Predictions of a model fitted to DFT for real and hypothetical materials:

[ML-DFT-r2SCAN] Ba3In20Ni6Sn3 (P-62m): elastic constant (C11) = 95 GPa
[ML-DFT-r2SCAN] LiH2PO2 (C2/m): elastic constant (C11) = 32 GPa
[ML-DFT-r2SCAN] Mg3Mn2In3NiPt10 (Amm2): elastic constant (C11) = 250 GPa
[ML-DFT-r2SCAN] Ni2VSn (C2/m): elastic constant (C11) = 254 GPa